{"formula": "SrNbPO6", "sg": "P312", "xc": "ML-DFT-r2SCAN", "maximum longitudinal piezoelectric modulus e [C/m²]": 0.3}
{"formula": "Na3Ba3Sb2As", "sg": "P-62m", "xc": "ML-r2SCAN+rVV10 shifted to the HSE06 gap", "long-wavelength refractive index": 2.9}
{"formula": "rhombohedral PrMnNb₆Ga₆W", "sg": "R3̄m", "xc": "ML-DFT-r2SCAN", "volumetric mass density [g/cc]": 8.5}
{"formula": "LaZnAl", "sg": "P63mc", "xc": "ML-DFT-r2SCAN", "C33 [GPa]": 83}